Estimated by a model fitted to DFT

monoclinic HfO2 (P21/c), Lu_Hf-O_i pair
functional: ML-estimated HSE06
remark: shallow levels aren't counted
-1/-3 ionization level above the VBM: 2.7 eV

monoclinic ZrO2 (P21/c), Cu on Zr's site next to Y on Zr's site
functional: ML-predicted HSE06
remark: shallow levels aren't counted
ε(-1/-2) − E_V: 1.43 eV